Q: What does ML-r2SCAN meta-GGA give for Pt2AuZn4 in R-3m?
A: The modulus of rigidity is 28.1 GPa.

Task: estimate the ML-r2SCAN+rVV10 result for NaLaIn2Cl6 in R3.
Answer: electron effective mass m* 15.5 m0